Surrogate-model predictions

compound; case; functional; remark; position of the -1/-3 level above the VBM [eV]
monoclinic HfO2; extra, interstitial copper atom beside iron replacing a hafnium atom; estimated HSE06; shallow levels aren't counted; 5.38